Calculated results with some random noise added

carbon (C) in Fd-3m, defect pair of an interstitial hydrogen atom and a substitutional sulfur dopant; approximate HSE06 hybrid DFT; binding energy Eb for (S_C-H_i)⁺ from S_C⁺ + H_i⁰ (positive means attraction): 2.51 eV